ML estimates for materials that may not exist (not simulated directly):

Q: What does ML-r2SCAN+rVV10 on a learned potential's paths give for Te vacancy (Vac_Te) diffusion in rhombohedral YSb₃Te₆ (space group R3̄m, rhombohedral) (ion charge: -2, path: the easiest)?
A: The migration energy is 1.30 eV.

Q: What does ML-r2SCAN+rVV10 give for rhombohedral IRh₃S₈ (space group R3̄, rhombohedral)?
A: The predicted VBM–CBM gap is 0.08 eV.

Task: estimate the ML-r2SCAN+rVV10 result for orthorhombic Rb₅AtBr₄ (space group Cmc2₁, orthorhombic).
Answer: hole effective mass 3.3 m_0

Q: What does ML-r2SCAN+rVV10 give for Nb(110) on MoN-ended MoN(11−20) (δ-MoN structure) (remark: this method failed a lab check)?
A: The interface separation energy is 4.54 J m⁻².

Task: estimate the ML-DFT-r2SCAN result for the (112) surface plane of orthorhombic Y₂CoC (space group Cmcm, orthorhombic).
Answer: surface energy σ 1.24 J m⁻²

Task: estimate the ML-DFT-HSE06 result for the (010) surface plane of triclinic Mg₄₆N₃₁H₃ (space group P1, triclinic) (from the bulk band edges).
Answer: E_vac − E_VBM 4.01 eV

Q: What does ML-r2SCAN+rVV10 give for zinc-blende aluminum antimonide (110) grown on half-Heusler HoAuSn(110) (remark: this method failed a lab check)?
A: The work of separation per unit area is 1.85 J m⁻².

Task: estimate the ML-r2SCAN+rVV10 result for a neutral Te vacancy defect in tetragonal CuGa₂AsTe₂ (space group I4̄m2, tetragonal) (under tellurium-rich conditions).
Answer: E_form 2.76 eV

Task: estimate the ML-DFT-r2SCAN result for amorphous Ni64B20P16 (remark: a learned potential made the glass).
Answer: mass density ρ_m 7.45 g cm⁻³

Q: What does ML-r2SCAN+U give for BaFe4TcOsO11 (space group P-1)?
A: The conduction-band effective mass is 4.8 m_0.

Task: estimate the ML-r2SCANh result for monoclinic Sb₂O₅ (space group C2, monoclinic).
Answer: high-frequency relative permittivity 4.03

Q: What does ML-DFT-r2SCAN give for orthorhombic Au₄SeTe₃ (space group Cmmm, orthorhombic)?
A: The electron-phonon resistivity at 300 K is 34.8 μΩ·cm.

Q: What does ML-DFT-r2SCAN give for hexagonal K₃Bi₅(AsO₄)₆ (space group P6̄c2, hexagonal)?
A: The predicted VBM–CBM gap is 3.75 eV.

Q: What does ML-DFT-HSE06 give for monoclinic Cu₂ZnSnSeS₃ (space group Cm, monoclinic)?
A: The high-frequency relative permittivity is 7.74.

Q: What does ML-HSE06 + spin-orbit coupling give for an In₀.₂₅Ga₀.₇₅As₀.₃₁₂₅Sb₀.₆₈₇₅/indium arsenide heterostructure, coherently strained to (110)-oriented InAs₀.₉₃₇₅Sb₀.₀₆₂₅ (remark: this method failed a lab check)?
A: The band offset CBM(InAs) − CBM(In₀.₂₅Ga₀.₇₅As₀.₃₁₂₅Sb₀.₆₈₇₅) is -0.48 eV.

Task: estimate the ML-HSE06 on a learned potential's paths result for Cu vacancy (Vac_Cu) diffusion in triclinic CuWO₄ (space group P1̄, triclinic) (ion charge: 2, path: the easiest).
Answer: migration energy 1.37 eV

Task: estimate the ML-r2SCAN+rVV10 result for a-C₃₄Cu₃₅Si₃₁ (mass density 2.742 g cm⁻³) (remark: a learned potential made the glass).
Answer: formation energy 0.27 eV atom⁻¹

Task: estimate the ML-DFT-HSE06 result for the Sn self-interstitial in monoclinic Sr₅Sn₂As₂P₄ (space group P2₁, monoclinic) (remark: further charges may be stable).
Answer: charge-state transition level (0/-) referenced to the VBM 1.14 eV

Q: What does ML-r2SCAN+rVV10 with HSE06 band edges give for Fe vacancy in CdFe2Te4 (space group P21) (in the growth that favours it most) (remark: further charges may be stable)?
A: The E_form (E_F at midgap) is 0.97 eV.

Task: estimate the ML-DFT-r2SCAN result for tetragonal Sc₂ZrAl₂ (space group P4/mbm, tetragonal).
Answer: bulk modulus 84 GPa

Task: estimate the ML-HSE06 + spin-orbit coupling result for an InₓAl₁₋ₓAs (x = 0.4375)/In₀.₁₈₇₅Al₀.₂₅Ga₀.₅₆₂₅As heterostructure, coherently strained to (001)-oriented In₀.₆₈₇₅Ga₀.₃₁₂₅As (remark: this method failed a lab check).
Answer: band offset VBM(In₀.₄₃₇₅Al₀.₅₆₂₅As) − VBM(In₀.₁₈₇₅Al₀.₂₅Ga₀.₅₆₂₅As) -0.28 eV

Q: What does ML-r2SCAN with HSE06 band edges give for the niobium trialuminide–InGaAs₂(001) interface (remark: this method failed a lab check)?
A: The φ_Bn is -0.18 eV.

Task: estimate the ML-r2SCAN+rVV10 result for palladium(111) on berlinite-structured gallium phosphate (011̄2) (remark: this method failed a lab check).
Answer: interface separation energy 0.91 J m⁻²

Q: What does ML-DFT-r2SCAN give for Y3Ga5HfO14 (space group P321)?
A: The conduction-band effective mass is 0.41 m_0.

Q: What does ML-r2SCAN+rVV10 give for zinc-blende zinc telluride (111)B grown on orthorhombic lanthanum yttrium oxide (001) (remark: this method failed a lab check)?
A: The work of separation per unit area is 1.02 J m⁻².

Q: What does ML-DFT-r2SCAN give for the (211) surface plane of tetragonal HfCdY₂ (space group P4/mmm, tetragonal)?
A: The surface energy σ is 1.27 J m⁻².

Q: What does ML-r2SCAN+rVV10 give for a-Ta₀.₄₉Y₀.₃₉B₀.₀₇Al₀.₀₅O₀.₆₆₆N₀.₈₈₃ (remark: a learned potential made the glass)?
A: The mass density ρ_m is 7.19 g cm⁻³.

Q: What does ML-DFT-r2SCAN give for the (001) surface plane of tetragonal FeNiPt₂Au₄ (space group P4/mmm, tetragonal)?
A: The vacuum work function is 4.95 eV.

Q: What does ML-DFT-r2SCAN give for a neutral N vacancy defect in orthorhombic TlAl₂N₃ (space group Cmc2₁, orthorhombic) (under nitrogen-rich conditions)?
A: The E_form is 2.04 eV.

Q: What does ML-r2SCAN and r2SCAN+rVV10 give for monoclinic SnLiPO₄ (space group P2₁/c, monoclinic)?
A: The static dielectric constant is 10.9.

Q: What does ML-DFT-r2SCAN give for a dilute In solute in W (space group Im-3m)?
A: The E_sol relative to the pure solute element is 1.98 eV.

Task: estimate the ML-DFT-r2SCAN result for ReSbO6 (space group P4/mmm).
Answer: conduction-band effective mass 0.54 m_0